| crystal | space group | method | imaginary part of the interband dielectric function at 5 eV |
|---|---|---|---|
| TiCd2 | Fmmm | ML-r²SCAN | 7.93 |
| Pd2AuGe4 | R-3m | ML-r²SCAN | 6.48 |
| YNbAs | P4/nmm | ML-r²SCAN+rVV10 | 9.1 |
| Hf2Co3Si5 | P-42m | ML-r²SCAN | 13.0 |
| ScHfPdPt | F-43m | ML-r²SCAN | 14.4 |
| Y4SiSeO2 | P2/m | ML-r²SCAN+rVV10 | 5.19 |
| ThSn | Fm-3m | ML-r²SCAN | 9.8 |
| PrFe2Co2 | I4/mmm | ML-r²SCAN | 6.52 |
| CrNi6Pd | I4/mmm | ML-r²SCAN | 5.35 |
| PrNb2Zn4B2Au3 | P6/mmm | ML-r²SCAN | 8.9 |
| Si2NiRhCu2Al2 | Cmc2_1 | ML-r²SCAN | 10.3 |
| GeP4 | P2_1/c | ML-r²SCAN | 12.7 |
| Ca3Cu8Sn4 | P6_3mc | ML-r²SCAN | 6.29 |
| Ta7Fe4NiRu5 | P-3m1 | ML-r²SCAN | 14.8 |
| LaAgAl6 | P4/mmm | ML-r²SCAN | 5.20 |
| Ca3ZnCu2P6Ru3 | R3m | ML-r²SCAN | 7.84 |
| Sc2Al6V6WS8 | I4/mmm | ML-r²SCAN | 8.8 |
| CoRh4Ir4 | I4/mmm | ML-r²SCAN | 5.19 |
| Sr6Mg2NbV3C24O12 | R-3m | ML-r²SCAN | 2.78 |
| SrRhNiSn2 | I-4m2 | ML-r²SCAN | 6.39 |
| TaFe4Ge4 | I4/m | ML-r²SCAN | 12.1 |
| Na4SrLa3V6W2O24 | C2 | ML-r²SCAN | 3.92 |
| Ca2AgGe | Fm-3m | ML-r²SCAN | 4.68 |
| MnCo2 | Immm | ML-r²SCAN | 6.60 |
| Ni3GeB6PdW2 | P4/mmm | ML-r²SCAN | 9.9 |
| ZnCuGe | I4/mmm | ML-r²SCAN | 6.57 |
| CoIrPt6 | P4/mmm | ML-r²SCAN | 5.20 |
| Cu3Pt2Al4 | C2/m | ML-r²SCAN | 7.42 |
| Pd4InGe | Pmc2_1 | ML-r²SCAN | 6.58 |
| CaY3Mg4 | P4/mmm | ML-r²SCAN | 3.97 |
| La3Al4 | Immm | ML-r²SCAN | 7.97 |
| Ba2MgPt2Sn3 | P4mm | ML-r²SCAN | 6.12 |